Q: What does ML-r²SCAN give for a (201) slab of Mn5PdSn4 (space group P4/m)?
A: The work function is 4.3 eV.

Q: What does ML-r²SCAN with HSE06's shift give for amorphous hafnium silicon oxide (Hf0.88Si0.12O2) (remark: a learned potential made the glass; this method failed a lab check)?
A: The estimated Tauc gap is 5.6 eV.

Task: estimate the ML-r²SCAN result for Si and Ti on each other's sites in Ti7SiO16 (space group Immm) (charge: 0).
Answer: energy to exchange two nearby atoms -0.2 eV

Q: What does ML-HSE06+SOC give for the interface of In0.6875Al0.3125As0.875P0.125 with ZnSe grown on Zn0.25Cd0.75Se(001) (remark: this method failed a lab check)?
A: The hole barrier from the first layer into the second is 0.5 eV.